Surrogate-model predictions for known or invented materials (not simulated directly):

Sr2Y2Ga5Pt2 intermetallic (R-3m) by ML-r²SCAN => interband ε2 (1.5 eV) 23.3
Ti2Sc6Te3Se (C2/m) by ML-r²SCAN => interband ε2 (1.5 eV) 17.2